According to ML-DFT (r2SCAN), LaNiRh2Sn4 (space group R-3m) has a reflectance (633 nm) of 47.7 %. According to ML-DFT (r2SCAN), Mo₂AgZn₄Si₃ (space group Pm, #6) has a reflectance (633 nm) of 45.5 %.